Surrogate-model predictions for real and hypothetical materials (not calculations).

Formula  Space group  Theory  Result
Zn2Pd2Si  #64  ML-DFT (r2SCAN)  plasma frequency 5.1 eV
Pd4In4Co  #147  ML-DFT (r2SCAN)  plasma frequency 4.3 eV
La2MgRh3P4  P-4m2  ML-DFT (r2SCAN)  plasma frequency 3.5 eV
LaPtGeSi2  #23  ML-DFT (r2SCAN)  plasma frequency 3.8 eV
Yb2Co4Al5  Fmmm  ML-DFT (r2SCAN)  plasma frequency 2.2 eV
La2MoOs  #99  ML-DFT (r2SCAN)  plasma frequency 3.3 eV
BaIrSb  P213  ML-r²SCAN+rVV10  plasma frequency 2.2 eV
Sc5Si6  #63  ML-DFT (r2SCAN)  plasma energy ħω_p (r2SCAN) 2.9 eV